Task: estimate the ML-r²SCAN with HSE06 band edges result for interstitial selenium in FeSe2O5 (No. 60) (in the growth that favours it most) (remark: further charges may be stable).
Answer: formation energy ΔEf with the Fermi level at the center of the bandgap 3.2 eV

Task: estimate the ML-r2SCAN result for Ti5As3 (No. 193).
Answer: αV/3 at 300 K 10 ppm/°C